Estimated by a model fitted to DFT

S on Se's site next to Zr on Zn's site in zinc-blende ZnSe in F-43m was studied in ML-HSE06 (remark: shallow levels aren't counted), where its +2/+1 level below the conduction band minimum equals 0.64 eV.
Migration of interstitial Hf in BAs in F-43m (zinc-blende, charge +4) was studied in ML-estimated r2SCAN, where its migration energy equals 2.7 eV.
A complex of F on the C site and Te replacing a C atom in 4H-SiC was studied in estimated HSE06, where its association energy for F_C(0) + Te_C(0) → F_C–Te_C(0) equals 1.87 eV.
Within ML-predicted HSE06, the first-neighbour pair formed by the Be_i defect and C at a site normally held by Si in silicon (remark: shallow levels aren't counted) is found to have a +2/+1 ionization level above the VBM of 0.14 eV.